Sr$_3$HfO$_5$(100) surface [I4/mcm, no. 140]
functional: ML-r2SCAN meta-GGA
ionization energy: 2.97 eV

KNaPrTaO$_5$ [P4/nmm, no. 129], at 300 K
functional: ML-r2SCAN meta-GGA
isotopically pure lattice thermal conductivity: 2.74 W/(m K)